Calculated results with some random noise added

approximate HSE06 run on monoclinic ZrO2 [P21/c], Hf on the Zr site beside C in place of one O atom finished: +1/-2 charge-state transition energy above the VBM = 3.34 eV
approximate HSE06 run on wurtzite ZnO [P63mc], nearest-neighbour configuration of one Cu atom in place of a host Zn atom and N on the O sublattice finished: thermodynamic 0/-1 level above the valence band = 1.63 eV
approximate HSE06 run on monoclinic HfO2, complex of substitutional Mg on the Hf sublattice and Y substituting for Hf finished: ε(0/-1) referenced to the valence band edge = 0.88 eV
approximate HSE06 run on zinc-blende GaSb, Si-on-Sb substitution adjacent to Si substituting for Sb finished: energy lowering upon pairing, Si_Sb(-1) + Si_Sb(-1) → Si_Sb–Si_Sb(-2) = -0.29 eV
approximate r2SCAN run on bulk hexagonal BN, +2 state of Ti(i), unpaired electrons: 2 finished: hopping barrier for long-range diffusion (within the (0 0 1) plane) = 0.6 eV
approximate HSE06 run on HfZrO4 [Pc], complex of lanthanum in place of one hafnium atom and yttrium substituting for zirconium, an ordered alloy (remark: the host may rearrange around La_Hf–Y_Zr(+1)) finished: thermodynamic charge transition level (+1/0) from the valence band = 0.19 eV
approximate HSE06 run on molybdenite (MoS2) [P63/mmc], F at a site normally held by S and the P_S substitutional defect on neighbouring sites finished: binding energy evaluated at the valence band's top = 0.48 eV
approximate r2SCAN run on SiC, 0 state of Fe interstitial, 4H, unpaired electrons: 2 finished: migration energy (within the (0 0 1) plane) = 2.23 eV
approximate r2SCAN run on rutile TiO2, F atom at an interstitial site [+1] (remark: At the highest saddle the closed shell isn't the lowest electronic state) finished: migration barrier (along [1 -1 0]) = 2.5 eV
approximate r2SCAN run on InP, mobile interstitial Ti [+2], zinc-blende, unpaired electrons: 2 finished: hopping barrier for long-range diffusion (in all three dimensions) = 0.95 eV
approximate HSE06 run on cubic GaAs, N occupying one As site in the first coordination shell of the Li interstitial finished: pair binding energy for a Fermi level at the valence band's top = -0.11 eV
approximate HSE06 run on rhombohedral LaAlO3 [R-3c], Hf on Al's site next to a vacancy of Al (remark: the host may rearrange around Hf_Al–v_Al(+2); the host may rearrange around Hf_Al–v_Al(+1)) finished: ε(+2/+1) measured down from the conduction band edge = 4.35 eV
approximate HSE06 run on theta-Al2O3, substitutional hafnium on the aluminum sublattice finished: transition level above valence band (+1/0) = 5.42 eV
approximate HSE06 run on wurtzite AlN, Zn occupying one Al site directly beside a vacant Al site (remark: Zn_Al–v_Al can rearrange into a lower defect) finished: 0/-1 charge-state transition energy above the VBM = 2.3 eV
approximate r2SCAN run on litharge-type SnO, +1 state of N on the O site paired with a O vacancy finished: migration enthalpy (within the (0 0 1) plane) = 1.3 eV
approximate HSE06 run on germanium, In on Ge's site next to a vacancy of Ge finished: binding energy (positive if they attract) (between neutral defects) = 1.77 eV